Estimates, from a fitted model

Each compound, then its ML-estimated band gap [eV]
Li3CeN2 | 1.74
SmLaO3 (Pnma, no. 62) | 5.22
Y2Ti3SrO10 | 3.34
P0.96Sb0.04 | 0.57
La0.97Pr0.03F3 | 8.53
Ba2TcO4 | 1.28
Dy2TeS6 | 1.71
Ge0.11TePb0.89 | 0.29
Mn(PO2)2 | 4.54
Tl0.125K1.125Bi7.25Pb3.5Se15 | 0.48
Cs5Sr3GeSbO6 | 2.02
SmBiTeSO | 0.40
Gd2Al(VO4)3 | 3.28
Si0.13Ge0.87 | 0.83
K4Nb2Te0.15S10.85 | 2.20
Na2Ga2GeO6 (Cc, no. 9) | 4.43